Values estimated by a neural network for known or invented materials:

Compound & Symmetry & Theory & Perceptual lightness L* \\
\hline
Ru2Al30Ta4Tb3 & P-3m1 & ML-DFT (r2SCAN) & 80.1 \\